Every entry in this file is a machine-learned estimate of what the listed functional would return, not a calculated or measured result. Some random noise has been added.

In the surrogate HSE06 description of the nearest-neighbour pair of an interstitial Cu atom and a single Zn atom replacing Y in bixbyite Y2O3, the binding energy (energy released when two neutral defects form a neutral pair) is 5.1 eV.
Entry for an extra Ta atom between lattice sites held at the vacancy-centred Te4V cluster in Ge (Fd-3m) (remark: all defects neutral): surrogate HSE06 stepwise interstitial binding energy = 0.8 eV.
As for AgMg(110) on MoB2(10-14) (rhombohedral MoB2 structure) with 6.4e14 atoms/cm² of O where the two meet (remark: not checked against measurements), the relaxed work of separation (impurity left on the energetically preferred surface) with surrogate r2SCAN comes out at 1.86 J/m².
With the surrogate HSE06 functional, the neutral-pair binding energy (positive when the pair is more stable than its separate neutral parts) for the nearest-neighbour pair of substitutional Hf and the O interstitial in Si (Fd-3m) works out to 1.2 eV.
Using surrogate HSE06, we find that the neutral-interstitial binding energy for silicon containing S at an interstitial site attached to a single In3V defect is about 4.4 eV.
Surrogate r2SCAN predicts the relaxed work of separation (impurity left on the energetically preferred surface) for a layer of Ag(111) on a substrate of Nb2O5(111) (B-type pentoxide structure) with a sheet density of 1.1e15 C atoms per cm² sandwiched between them (remark: not checked against measurements) to be 0.06 J/m².
Next is Ag(111) deposited over S at an areal density of 8.2 nm^-2 on Zr-ended ZrB2(0001) (aluminium diboride structure) (remark: not checked against measurements), where surrogate r2SCAN puts the work of separation after relaxation at 0.50 J/m².
With surrogate HSE06, the binding energy for the 1NN complex of Ca at a site normally held by Zr with one Zn atom in an interstitial position in monoclinic ZrO2 (remark: all defects neutral) is 5.9 eV.
